Surrogate-model predictions

According to estimated r2SCAN+rVV10, CuAu<sub>3</sub>(111) (Pm-3m) on a SiO<sub>2</sub>(10-10) (P3<sub>2</sub>21) substrate (remark: this method failed a lab check: work of separation) has a W<sub>sep</sub> of 1.6 J/m².
At the estimated r2SCAN+rVV10 level, ThIr<sub>5</sub>(10-10) (P6/mmm) on a MnIr(101) (P4/mmm) substrate shows a W<sub>sep</sub> of 4.7 J/m².
At the estimated r2SCAN+rVV10 level, HoMg(100) (Pm-3m) on an ErMg(111) (Pm-3m) substrate shows a W<sub>sep</sub> of 2.1 J/m².
At the estimated r2SCAN+rVV10 level, ZrNi<sub>3</sub>(10-10) (P6<sub>3</sub>/mmc) on a Ge<sub>2</sub>ON<sub>2</sub>(100) (Cmc2<sub>1</sub>) substrate (remark: this method failed a lab check: work of separation) shows a W<sub>sep</sub> of 3.2 J/m².
According to estimated r2SCAN+rVV10, Ta(110) (Im-3m) on a Fe<sub>4</sub>N(111) (Pm-3m) substrate has a W<sub>sep</sub> of 4.8 J/m².
At the estimated r2SCAN+rVV10 level, Pt(111) (Fm-3m) on a GeO<sub>2</sub>(100) (P4<sub>2</sub>/mnm) substrate (remark: this method failed a lab check: work of separation) shows a W<sub>sep</sub> of 0.7 J/m².
At the estimated r2SCAN+rVV10 level, ScPd<sub>3</sub>(100) (Pm-3m) on a CuCl(110) (F-43m) substrate (remark: this method failed a lab check: work of separation) shows a W<sub>sep</sub> of 1.8 J/m².
According to estimated r2SCAN+rVV10, Cd(0001) (P6<sub>3</sub>/mmc) on a Zr<sub>2</sub>Si(101) (I4/mcm) substrate has a W<sub>sep</sub> of 2.1 J/m².
At the estimated r2SCAN+rVV10 level, TiTc(110) (Pm-3m) on a Fe<sub>3</sub>Al<sub>2</sub>Si<sub>4</sub>(010) (Cmcm) substrate shows a W<sub>sep</sub> of 3.9 J/m².
At the estimated r2SCAN+rVV10 level, KSmS<sub>2</sub>(10-11) (R-3m) on an As<sub>2</sub>Te<sub>3</sub>(001) (C2/m) substrate shows a W<sub>sep</sub> of 0.3 J/m².
At the estimated r2SCAN+rVV10 level, LaPd<sub>3</sub>(110) (Pm-3m) on a Sr<sub>2</sub>SnS<sub>4</sub>(010) (Ama2) substrate (remark: this method failed a lab check: work of separation) shows a W<sub>sep</sub> of 1.3 J/m².
According to estimated r2SCAN+rVV10, MgCO<sub>3</sub>(10-14) (R-3c) on an AgYTe<sub>2</sub>(100) (P-42<sub>1</sub>m) substrate has a W<sub>sep</sub> of 0.2 J/m².
At the estimated r2SCAN+rVV10 level, Fd-3m ZrW2(110) on R-3c RhF3(01-12) (remark: this method failed a lab check: work of separation) shows a W<sub>sep</sub> of 3.5 J/m².
According to estimated r2SCAN+rVV10, Fd-3m ScNi2(111) on Fm-3m Th(111) has a W<sub>sep</sub> of 3.7 J/m².
At the estimated r2SCAN+rVV10 level, TiIr<sub>3</sub>(100) (Pm-3m) on an Er(10-10) (P6<sub>3</sub>/mmc) substrate shows a W<sub>sep</sub> of 4.8 J/m².
According to estimated r2SCAN+rVV10, Zr<sub>5</sub>Te<sub>6</sub>(11-20) (P-3m1) on an Ag(110) (Fm-3m) substrate has a W<sub>sep</sub> of 1.4 J/m².